Crystal  Functional  Remark  Φ_Bn [eV]
ZnO(10-10)–PtAl2 interface  ML-r²SCAN with HSE06 band edges  this method failed a lab check  -0.25